Estimates for ideal, clean interfaces

- Fm-3m Ag(110) on Fm-3m Ca(110): surrogate r²SCAN+rVV10 work of separation 1.97 J/m^2
- Fm-3m HfC(100) on R-3m Th3N4(0001): surrogate r²SCAN+rVV10 (remark: this method failed a lab check: work of separation) work of separation 1.72 J/m^2
- P63/mmc WS2(0001) on F-43m ZnS(100): surrogate r²SCAN+rVV10 work of separation 0.32 J/m^2
- palladium diselenide (001) (Pbca)/magnesium oxide (100) (Fm-3m) stack: surrogate r²SCAN+rVV10 work of separation 0.57 J/m^2
- molybdenum disilicide (001) (I4/mmm)/hafnium oxide (010) (Pbca) stack: surrogate r²SCAN+rVV10 (remark: this method failed a lab check: work of separation) work of separation 1.92 J/m^2
- yttrium disilicide (10-10) (P6/mmm)/magnesium antimonide (0001) (P-3m1) stack: surrogate r²SCAN+rVV10 (remark: this method failed a lab check: work of separation) work of separation 0.96 J/m^2
- PtSn(10-10) (P6_3/mmc)/iridium monosilicide (011) (Pnma) stack: surrogate r²SCAN+rVV10 work of separation 2.63 J/m^2
- HfIr3(110) (Pm-3m)/ScPd3(100) (Pm-3m) stack: surrogate r²SCAN+rVV10 work of separation 4.77 J/m^2